Machine-learning estimates for possibly hypothetical materials (not simulated directly)

Q: What does ML-r²SCAN give for a (01-12)-oriented ErCuF6 surface (R-3) (remark: 4f levels left out)?
A: The predicted surface band gap is 1.53 eV.